Estimates for ideal, clean interfaces

Formula	Functional	Remark	Work of separation [J/m²]
TbHg(110) on an AgInSe2(101) substrate	surrogate r2SCAN+rVV10	this method failed a lab check: work of separation	1.78
CuAu3(100) on a Zn(10-10) substrate	surrogate r2SCAN+rVV10	-	2.44
Os(0001) on a LuMg(100) substrate	surrogate r2SCAN+rVV10	-	3.98
InNbO4(110) on an YAlO3(100) substrate	surrogate r2SCAN+rVV10	-	2.24
AuZn(110) on an OsAs2(010) substrate	surrogate r2SCAN+rVV10	this method failed a lab check: work of separation	1.7
Pm(0001) on a ZrB2(10-11) substrate	surrogate r2SCAN+rVV10	-	2.88
InGaN2(010) [wurtzite (10-10)] on a ScAl3C3(10-10) substrate	surrogate r2SCAN+rVV10	-	1.87
Sr2Si(001) on a Sr2PdO3(001) substrate	surrogate r2SCAN+rVV10	-	0.91
MgO(100) on a KHoS2(10-14) substrate	surrogate r2SCAN+rVV10	-	0.55
BaAg5(10-10) on a body-centered cubic W(100) substrate	surrogate r2SCAN+rVV10	-	2.79
P63/mmc Tb(10-10) on I4/mmm Pt2Si(101)	surrogate r2SCAN+rVV10	-	3.8
CuS2(110) on a Ti2GaN(0001) substrate	surrogate r2SCAN+rVV10	-	4.9
PtGe(101) on a MnGa(001) substrate	surrogate r2SCAN+rVV10	-	3.29
Fm-3m HoS(100) on Pna21 BiInO3(100)	surrogate r2SCAN+rVV10	this method failed a lab check: work of separation	2.02
CaMoO4(101) on a Si(111) substrate	surrogate r2SCAN+rVV10	-	1.21
Mo3Ga(100) on a NaHF2(01-12) substrate	surrogate r2SCAN+rVV10	this method failed a lab check: work of separation	0.89